Surrogate-model predictions

α-quartz SiO2 in P3221, Ag on Si's site next to Hf on Si's site / ML-HSE06 (remark: shallow levels aren't counted) / transition level for -2/-3 relative to the VBM 4.45 eV
wurtzite BeO, complex of a Ba_Be substitution and a F_O substitution / ML-estimated HSE06 / binding energy (positive if they attract) (Ba_Be(+1) + F_O(+1) → Ba_Be–F_O(+2)) 0.47 eV
SnO in P4/nmm, Br migration by the interstitial mechanism, tetragonal, charge +1 / ML-predicted HSE06 / migration energy 0.86 eV
bixbyite In2O3, Y-on-In substitution directly beside the Al_In substitutional defect / ML-predicted HSE06 / fixed-charge binding energy (q = +1) 0.15 eV